Rough figures, taken from calculations and perturbed at random

[approximate r²SCAN] AlN, migration of the Ar interstitial, neutral charge state (remark: r2SCAN's barrier changed by +0.46 eV from the smaller supercell to the larger, so it may not be converged in the cell's size): migration barrier within the (0 0 1) plane = 1.42 eV
[approximate r²SCAN] rock salt TiC, migration of the Cr_Ti–V_Ti pair (remark: The search reached its limit of time before it had tried every likely hop, so a lower path is likelier than usual; The C atoms round a vacancy of Ti can bond to each other in many ways, of which a search meets only some): E_mig for 3D diffusion = 7.05 eV
[approximate HSE] α-quartz GeO₂, migration of the vanadium interstitial, 2+ charge state, unpaired electrons: 3: Em along [0 0 1] = 0.01 eV